Output of a DFT surrogate for possibly hypothetical materials (not calculations)

| Formula | Space group | Case | Method | Remark | Ionization potential (IP) [eV] |
|---|---|---|---|---|---|
| CoTiO2S | Cmc21 | (130) surface | ML-r²SCAN | - | 5.55 |
| TmHI2 | P63/mmc | (11-20) surface | ML-r²SCAN | 4f levels left out | 5.96 |
| In4HgAs4Se | No. 160 | (10-17) facet | ML-r²SCAN+rVV10 | - | 5.25 |
| zinc sulphide | No. 225 | (100) facet | ML-r²SCAN+rVV10 | - | 5.47 |
| Mg2TeO | I-42d | (102) surface | ML-r²SCAN | - | 5.31 |
| scandium gallium sulfide (ScGaS3) | No. 70 | (100) facet | ML-r²SCAN | - | 6.31 |
| In2Na2Te3Se | No. 5 | (31-2) facet | ML-r²SCAN+rVV10 | - | 5.46 |
| Na2HfTe3 | C2/m | (001) surface | ML-r²SCAN+rVV10 | - | 3.17 |
| Al6Y2Ca3SrC12O40 | No. 19 | (001) facet | ML-r²SCAN | - | 6.70 |
| MgScO4Lu | No. 62 | (100) facet | ML-r²SCAN+rVV10 | - | 5.55 |
| barium zirconium vanadium oxide (Ba3Zr2VO9) | No. 12 | (001) facet | ML-r²SCAN+U | - | 3.28 |
| SrCaC2O6 | No. 15 | (11-1) facet | ML-r²SCAN | - | 6.14 |
| MgHF | No. 129 | (001) facet | ML-r²SCAN+rVV10 | - | 6.69 |
| Cs4AmF10 | C2/m | (131) surface | ML-r²SCAN | - | 6.77 |
| Ho3LiGeS7 | P63 | (10-10) surface | ML-r²SCAN | 4f levels left out | 5.75 |
| neodymium vanadate | No. 14 | (011) facet | ML-r²SCAN | 4f levels left out | 7.52 |
| lithium gold selenide (LiAuSe) | No. 70 | (010) facet | ML-r²SCAN | - | 5.43 |
| CuAl2SiO4 | No. 9 | (010) facet | ML-r²SCAN+rVV10 | - | 4.89 |
| AlRaIO6 | No. 149 | (0001) facet | ML-r²SCAN | - | 3.98 |
| Ag3NaP4H6F18 | No. 2 | (1-10) facet | ML-r²SCAN+rVV10 | - | 6.48 |
| Li4VSe4 | P42/nmc | (110) surface | ML-r²SCAN | - | 4.71 |
| C11H22INO2 | No. 4 | (111) facet | ML-r²SCAN+rVV10 | - | 5.39 |
| YWN3 | Pca21 | (010) surface | ML-r²SCAN | - | 5.98 |
| CdAc2GeO6 | No. 12 | (31-1) facet | ML-r²SCAN | - | 5.81 |